None of the values below was calculated or measured; each is a machine-learned estimate of what the named method would yield. Some random noise has been added.

The best-site segregation energy (interface minus semiconductor interior) obtained with ML-predicted r2SCAN meta-GGA for a single gallium atom replacing Si at the interface that Si (110) forms with CoSi (remark: an idealized interface) is -0.9 eV.
In ML-predicted HSE06 hybrid DFT, the stepwise interstitial binding energy associated with the vacancy-dopant cluster B4V in diamond-cubic germanium with a single fluorine interstitial attached (remark: all defects neutral) is 3.2 eV.
Turning to one iron atom in an interstitial position held at the vacancy-centred Al3V cluster in diamond cubic Si (Fd-3m), the ML-predicted HSE06 hybrid DFT interstitial binding energy (relative to the existing neutral cluster and a distant neutral interstitial, positive if bound) amounts to 2.3 eV.
ML-predicted HSE06 hybrid DFT puts the pairing energy for neutral defects (positive means attraction) for As<sub>S</sub>-Pd<sub>i</sub> in 2H-MoS<sub>2</sub> at about 1.44 eV.
Estimated segregation energy per atom (most stable interface position minus a position inside the semiconductor) for the Ti/Ge (110) heterointerface hosting an extra aluminum atom between lattice sites (remark: an idealized interface) (ML-predicted r2SCAN meta-GGA): about -2.52 eV.
For the interface segregation energy (referenced to the dopant inside the semiconductor, negative if the best interface site attracts it) for ScRh3 (relaxed from COD 2310176) on Si (110) with bismuth on the Si sublattice at the interface (remark: an idealized interface), the ML-predicted r2SCAN meta-GGA value is about -1.4 eV.
